Surrogate-model predictions

4H-SiC [P63mc], vacancy of Si next to interstitial Na / ML-estimated HSE06 / binding energy (positive if they attract) (v_Si(-4) + Na_i(+1) → v_Si–Na_i(-3)): 3.96 eV